## P63mc MoN(10-10) on P42/mnm FeGa3(001)
ML-r²SCAN+rVV10 results
interface dipole: 0.37 eV